Output of a DFT surrogate (not calculations):

ML-DFT-r2SCAN run on La2RhSi5 (Cmcm) finished: ε2^inter(1.25 eV) = 30